Machine-learning estimates, not calculations

compound; theory; remark; separation work [J m-2]
Hf(10-10) grown on Sr4P2O(101); estimated r2SCAN+rVV10; this method failed a lab check: work of separation; 1.5
Y2GeO5(10-1) grown on HgCdO2(100); estimated r2SCAN+rVV10; -; 0.9